These calculated values have been blurred a little, so none is exact

- wurtzite GaN (P63mc), Ca on Ga's site next to Mg on Ga's site: approximate HSE06 hybrid DFT binding energy of the complex (energy released on pairing) for Ca_Ga× + Mg_Ga′ -> (Ca_Ga-Mg_Ga)′ 0.03 eV
- baddeleyite-type hafnia, defect pair of a C-on-O substitution and an In-on-Hf substitution (C_O–In_Hf): approximate HSE06 hybrid DFT (remark: the host may rearrange around C_O–In_Hf(+5); the host may rearrange around C_O(+6); C_O(+6) may not be converged) binding energy of the complex (energy released on pairing) for C_O•••••• + In_Hf′ -> (C_O-In_Hf)••••• 1.95 eV
- monoclinic zirconium dioxide (P2_1/c), defect pair of a Ga-on-Zr substitution and a Hf-on-Zr substitution (Ga_Zr–Hf_Zr): approximate HSE06 hybrid DFT binding energy of the complex (energy released on pairing) for Ga_Zr× + Hf_Zr× -> (Ga_Zr-Hf_Zr)× -0.31 eV
- GaP (gallium phosphide), defect pair of a Mg-on-Ga substitution and a P vacancy (Mg_Ga–V_P): approximate HSE06 hybrid DFT (remark: v_P can rearrange into a lower defect) binding energy of the complex (energy released on pairing) for Fermi energy at mid-gap 0.95 eV
- monoclinic gallium(III) oxide, defect pair of a Ga vacancy and an interstitial H atom (V_Ga–H_i): approximate HSE06 hybrid DFT (remark: v_Ga–H_i can rearrange into a lower defect; v_Ga can rearrange into a lower defect) binding energy of the complex (energy released on pairing) for neutral pair from neutral constituents 3.91 eV
- β-silicon nitride, defect pair of a C-on-N substitution and an O-on-N substitution (C_N–O_N): approximate HSE06 hybrid DFT (remark: C_N–O_N(-1) has rearranged away from the named sites; the host may rearrange around C_N–O_N(-1); the host may rearrange around O_N(0)) binding energy of the complex (energy released on pairing) for C_N′ + O_N× -> (C_N-O_N)′ 0.37 eV
- 4H-silicon carbide (P6_3mc), defect pair of antisite C on the Si sublattice and an interstitial N atom (C_Si–N_i): approximate HSE06 hybrid DFT (remark: C_Si–N_i(0) can rearrange into a lower defect; C_Si–N_i can rearrange into a lower defect; N_i can rearrange into a lower defect) binding energy of the complex (energy released on pairing) for neutral pair from neutral constituents 2.15 eV
- theta-aluminum oxide, defect pair of a Mg-on-Al substitution and a N-on-O substitution (Mg_Al–N_O): approximate HSE06 hybrid DFT binding energy of the complex (energy released on pairing) for Mg_Al′ + N_O′ -> (Mg_Al-N_O)′′ -1.07 eV
- Si (silicon), defect pair of a C substitutional and a N substitutional (C_Si–N_Si): approximate HSE06 hybrid DFT binding energy of the complex (energy released on pairing) for neutral pair from neutral constituents 0.31 eV
- ZnO (zinc oxide), defect pair of a Mg-on-Zn substitution and a Sn-on-Zn substitution (Mg_Zn–Sn_Zn): approximate HSE06 hybrid DFT binding energy of the complex (energy released on pairing) for Mg_Zn× + Sn_Zn• -> (Mg_Zn-Sn_Zn)• 0.77 eV
- quartz (silica) (P3_221), defect pair of an Al-on-Si substitution and an interstitial Cu atom (Al_Si–Cu_i): approximate HSE06 hybrid DFT binding energy of the complex (energy released on pairing) for neutral pair from neutral constituents 6.35 eV